Within ML-r2SCAN+rVV10, the (20-25) surface plane of cesium thulium oxide CsTmO2 (R-3m) is found to have an E_surf of 0.67 J/m^2.
Within ML-r2SCAN+rVV10, the (211) surface of Ag8Se (I4/mmm) is found to have an E_surf of 1.06 J/m^2.
The (100) surface plane of As2Si (C2/c) was studied in ML-GGA-PBEsol, where its E_surf equals 0.15 J/m^2.
The (010) surface of Ag2Sc2GeSe6 (Cc) was studied in ML-r2SCAN+rVV10, where its E_surf equals 0.54 J/m^2.
The (211) surface plane of intermetallic Ca10Fe5Ir4Pt6 (P4/m) was studied in ML-r²SCAN, where its E_surf equals 1.11 J/m^2.
Within ML-r²SCAN, the (001) surface plane of ordered Mg0.25Cd0.25Zn0.5S (I-4) is found to have an E_surf of 0.75 J/m^2.
Within ML-r²SCAN, the (100) surface plane of zinc titanium nitride ZnTi4N3 (Cmcm) is found to have an E_surf of 1.83 J/m^2.
The (011) surface plane of ordered Ba0.875Sr0.125SnPd2 (Immm) was studied in ML-r2SCAN+rVV10, where its E_surf equals 0.86 J/m^2.
The (0001) surface plane of intermetallic PrCuPt (P63/mmc) was studied in ML-r²SCAN, where its E_surf equals 1.29 J/m^2.
Within ML-r²SCAN, the (101) surface plane of cadmium magnesium molybdenum oxide Cd2MgMoO6 (I4/m) is found to have an E_surf of 1.04 J/m^2.
Within ML-r2SCAN+rVV10, the (010) surface plane of Cs2Rb2PuVI4O5 (Pc) is found to have an E_surf of 0.24 J/m^2.
Within ML-r²SCAN, the (001) surface plane of lanthanum osmium germanide LaOs4Ge4 (P42/n) is found to have an E_surf of 1.64 J/m^2.
Within ML-LDA, the (102) surface plane of zirconium molybdenum germanide ZrMoGe (Pnma) is found to have an E_surf of 2.48 J/m^2.
Within ML-r²SCAN, the (101) surface plane of AgBSnSiP4 (I-4) is found to have an E_surf of 0.81 J/m^2.
The (110) surface plane of intermetallic RuInAl2 (P4/mmm) was studied in ML-r²SCAN, where its E_surf equals 1.01 J/m^2.
The (100) surface plane of niobium carbide Nb10C9 (C2/m) was studied in ML-r²SCAN, where its E_surf equals 1.78 J/m^2.
Within ML-r²SCAN, the (001) surface plane of rubidium sodium niobium oxide Rb2NaNb10O21 (I4mm) is found to have an E_surf of 0.58 J/m^2.
Within ML-r2SCAN+rVV10, the (001) surface plane of calcium molybdenum selenide Ca3MoSe6 (P21/c) is found to have an E_surf of 0.53 J/m^2.
The (110) surface plane of lutetium mercury sulfide Lu2HgS4 (Pmc21) was studied in ML-r²SCAN, where its E_surf equals 0.58 J/m^2.
Within ML-r2SCAN+rVV10, the (100) surface of K3NaO2 (I213) is found to have an E_surf of 0.43 J/m^2.
The (321) surface of V6AuAs (Pm-3) was studied in ML-r²SCAN, where its E_surf equals 2.23 J/m^2.
Within ML-r2SCAN+rVV10, the (10-1) surface plane of barium copper sulfide Ba2Cu2S3 (C2/m) is found to have an E_surf of 0.46 J/m^2.
The (21-31) surface plane of ordered La2Zr1.5Ti0.5O7 (R-3m) was studied in ML-r²SCAN, where its E_surf equals 1.16 J/m^2.
Within ML-r²SCAN, the (111) surface plane of platinum phosphide PtP2 (Fm-3m) is found to have an E_surf of 1.27 J/m^2.